Rough figures, taken from calculations and perturbed at random

wurtzite GaN (space group P63mc), nearest-neighbor pair of substitutional P on the N sublattice and a Li atom occupying a Ga site by approximate HSE06 (remark: Li_Ga–P_N can rearrange into a lower defect) -> binding energy (positive if they attract) (Fermi level at mid-gap) 0.51 eV
InGaZnO4 (space group P2/m), single Zn vacancy in the first coordination shell of Mg on the Zn sublattice, an ordered alloy by approximate HSE06 (remark: the host may rearrange around Mg_Zn–v_Zn(+1); a lower state of Mg_Zn–v_Zn(+1) may be missing) -> transition level below conduction band (+1/-2) 1.68 eV